Estimates for ideal, clean interfaces

Calculations on Pnma Ni2Si(100) on Fm-3m YH2(110) with estimated r2SCAN+rVV10 yield a work of separation per unit area of 2.7 J/m^2.